Calculated results with some random noise added

Compound, Space group, Case, Theory, Complex binding energy (> 0 is attractive) for neutral pair from neutral constituents [eV]
zinc-blende CdTe, F-43m, In on Cd's site next to interstitial H, approximate HSE06, 0.87